Approximate values: calculated results with some random noise added.

Modelling the Si$_\text{B}$-V$_\text{B}$ associate in h-boron nitride (P6$_3$/mmc) (remark: v_B can rearrange into a lower defect) with approximate HSE06 hybrid DFT, one finds that the pair binding energy for neutral defects (energy released on pairing) is about 4.25 eV.
What does approximate HSE06 hybrid DFT give for the pair binding energy for neutral defects (energy released on pairing) of the Sc$_\text{Hf}$-V$_\text{O}$ associate in ordered Hf$_{0.5}$Zr$_{0.5}$O$_2$ (Pc, ordered alloy structure)? about 3.3 eV.
Checked the approximate HSE06 hybrid DFT pair binding energy for neutral defects (energy released on pairing) for Al on Hf's site next to La on Hf's site in HfO2 (Pca21) (remark: the host may rearrange around Al_Hf–La_Hf(0)) and got 1.51 eV.
With approximate HSE06 hybrid DFT, the pair binding energy for neutral defects (energy released on pairing) for the Mo$_\text{In}$-N$_\text{O}$ associate in c-indium oxide is 2.26 eV.
Modelling the N$_\text{O}$-V$_\text{O}$ associate in tetragonal rutile tin dioxide with approximate HSE06 hybrid DFT, one finds that the pair binding energy for neutral defects (energy released on pairing) is 0.97 eV.
For the pair binding energy for neutral defects (energy released on pairing) of Fe on Ga's site next to interstitial N in wurtzite GaN (P63mc), approximate HSE06 hybrid DFT yields about 1.31 eV.
Note that the approximate HSE06 hybrid DFT pair binding energy for neutral defects (energy released on pairing) for Ti on Al's site next to Zn on Al's site in wurtzite AlN (P63mc) is 3.7 eV.
The predicted pair binding energy for neutral defects (energy released on pairing) for the Be$_\text{In}$-P$_\text{In}$ associate in indium phosphide, using approximate HSE06 hybrid DFT, is 1.3 eV.
The pair binding energy for neutral defects (energy released on pairing) that approximate HSE06 hybrid DFT assigns to the Ta$_\text{Mo}$-V$_\text{S}$ associate in 2H-molybdenum disulfide is about -0.31 eV.
Here the pair binding energy for neutral defects (energy released on pairing) for the N$_\text{Ge}$-P$_\text{Ge}$ associate in germanium is given by approximate HSE06 hybrid DFT as about 0.93 eV.
The table lists the approximate HSE06 hybrid DFT pair binding energy for neutral defects (energy released on pairing) for the Se$_\text{Si}$-H$_\text{i}$ associate in silicon as about 1.47 eV.
Approximate HSE06 hybrid DFT predicts the pair binding energy for neutral defects (energy released on pairing) for a vacancy of Si next to interstitial H in 3C-SiC (F-43m) (remark: v_Si–H_i can rearrange into a lower defect; v_Si can rearrange into a lower defect) to be 4.88 eV.
Note that the approximate HSE06 hybrid DFT pair binding energy for neutral defects (energy released on pairing) for the Ca$_\text{Hf}$-Sr$_\text{Hf}$ associate in monoclinic hafnium oxide (P2$_1$/c) (remark: the host may rearrange around Ca_Hf–Sr_Hf(0); the host may rearrange around Ca_Hf(0); the host may rearrange around Sr_Hf(0)) is about 0.7 eV.
Modelling the Ca$_\text{Ga}$-P$_\text{N}$ associate in gallium nitride (remark: Ca_Ga–P_N can rearrange into a lower defect) with approximate HSE06 hybrid DFT, one finds that the pair binding energy for neutral defects (energy released on pairing) is about 0.5 eV.
Applied to the Al$_\text{Si}$-O$_\text{C}$ associate in 4H-silicon carbide (P6$_3$mc), approximate HSE06 hybrid DFT gives the pair binding energy for neutral defects (energy released on pairing) as 3.18 eV.
For F on O's site next to Ti on Ga's site in β-Ga2O3 (C2/m), the pair binding energy for neutral defects (energy released on pairing) expected from approximate HSE06 hybrid DFT is about 0.5 eV.
Question: For the F$_\text{i}$-F$_\text{i}$ associate in zinc-blende Si$_{0.5}$Ge$_{0.5}$ (ordered alloy structure) (remark: F_i–F_i(0) can rearrange into a lower defect; F_i can rearrange into a lower defect), what is the pair binding energy for neutral defects (energy released on pairing) in approximate HSE06 hybrid DFT? Answer: about 1.92 eV.
In approximate HSE06 hybrid DFT, the pair binding energy for neutral defects (energy released on pairing) associated with the Cu$_\text{Zn}$-H$_\text{i}$ associate in zinc oxide is 0.9 eV.
